Estimates, from a fitted model

compound | ML-estimated Debye temperature [K]
La6Zr2AlInBi12, 170
Ir2Eu, 220
Cu2.98Ag0.02SbSe4 (I-42m), 240
Sb10Ga6Sn3 (P4_2/mnm), 230
SnRbSc, 200
AsAuS2, 170
Fe3Ga2La, 330
Ce3B6Ru8, 350
Sr2CuTe0.63W0.37O6, 400
Tb3Co5O12, 510
ReGe, 330
CoInAlSb2As, 270
TaFeB (P-62m), 520
Ti3GeZrN, 480
Al5DyRh, 470
Ag5Cu2, 250
Er2Mo4H3C3, 420
AlNdPt0.9Pd0.1, 220
WSn4.15Pb0.05, 220
Ir3N, 360
Zn9.5285Mn0.5015Ni2.84, 350
Fe0.58Ni0.42, 380
PdSiYb, 240
NiTlF3 (Cmmm), 320